Properties predicted by machine learning for real and hypothetical materials (not simulated directly).

Within ML-GW (G0W0 from r²SCAN), AlRuO4 in P21/c is found to have a predicted bandgap of 1.1 eV.
Within ML-r²SCAN+U, Dy2Co(SeO4)2(TeO3)2 in P-1 is found to have a formation energy per atom of -1.9 eV per atom.